Output of a DFT surrogate for materials that may not exist (not calculations).

formula; functional; specific interfacial energy [J/m^2]
ScIr2 on AlGaAs2(001); ML-r2SCAN; 0.42
Rh2Si on AlGaSb2(110); ML-r2SCAN; 0.48
CoSi2/AlP(110) Schottky junction; ML-r2SCAN; 1.53
CoAl/BAs(001) Schottky junction; ML-r2SCAN; 1.51
Ni2Ge/Si(001) Schottky junction; ML-r2SCAN; 0.42
TaPt3/c-BN(110) Schottky junction; ML-r2SCAN; 4.01
TaAl3/CdSe(0001) Schottky junction; ML-r2SCAN; 0.80
ZrNi3 on Ge(110); ML-r2SCAN; 0.60